Properties predicted by machine learning for materials that may not exist (not simulated directly)

Crystal & Symmetry & Case & Theory & Remark & Result \\
\hline
Er(SO4)(OH) & P21/c & - & ML-DFT-r2SCAN & - & G-modulus 45 GPa \\
amorphous Pb51Te32Ba17 oxide & - & - & ML-DFT-r2SCAN & a learned potential made the glass & static dielectric constant 16 \\
monolayer SnSe contacted by WSi$_{2}$ (110) & - & - & ML-r2SCAN+rVV10 & - & unrelaxed work of adhesion 1.5 J/m2 \\
Ge$_{25}$Sb$_{27}$Te$_{31}$Se$_{17}$ glass & - & - & ML-r2SCAN+D3 & a learned potential made the glass & E$_{form}$ 0.0 eV atom⁻¹ \\
CdSnP$_{2}$ & I$\bar{4}$2d & interstitial Cd diffusion, ion charge: 2, path: the easiest & ML-HSE06 on a learned potential's paths & - & migration energy 0.4 eV \\
MgB$_{2}$O$_{4}$ (001) surface & P2$_{1}$/c & - & an ML model of the study of adsorption in HSE06+D4 (starting from r2SCAN's structures) & - & hydrogen adsorption energy E$_{ads}$ at the HSE06-D4 level 1.2 eV \\
Si$_{0.61}$Ca$_{0.39}$O$_{1.191}$N$_{0.279}$ glass & - & - & ML-r2SCAN+rVV10 & a learned potential made the glass & tensile modulus 88 GPa \\
BaY$_{2}$Si$_{2}$O$_{7}$F$_{2}$ & P$\bar{1}$ & O-site Cl & ML-r2SCAN with HSE06 band edges & further charges may be stable & ε(0/-) − E$_{v}$ 5.2 eV \\
Pu$_{12}$In$_{4}$BiN & P$\bar{3}$m1 & - & ML-DFT-r2SCAN & - & bulk modulus B$_{0}$ 52 GPa \\
cubic ZnTe (110)/tetragonal Cu$_{2}$HgGeS$_{4}$ (110) heterostructure & - & - & ML-r2SCAN+rVV10 with HSE06 band edges & - & VBO (film relative to the substrate) 0.3 eV \\
NaCaPbYSe$_{4}$ (110) surface & Imma & - & ML-DFT-r2SCAN & - & ionization potential (IP) 4.9 eV \\
LiCa$_{2}$NSe & R$\bar{3}$m & - & ML-DFT-r2SCAN & - & CBM effective mass 0.5 m₀ \\
Ba$_{2}$Ca(BO$_{3}$)$_{2}$ & R$\bar{3}$m & - & ML-DFT-r2SCAN & - & CBM effective mass 0.6 m₀ \\
Co$_{3}$Sb$_{2}$Bi (010) surface & Cmmm & - & ML-DFT-r2SCAN & - & vacuum work function 4.4 eV \\
Th$_{2}$CBi & P6$_{3}$/mmc & - & ML-DFT-r2SCAN & - & heat of formation -0.6 eV atom⁻¹ \\
Cu & Fm-3m & dilute Au solute & ML-DFT-r2SCAN & - & solution energy relative to the elemental solute 0.1 eV \\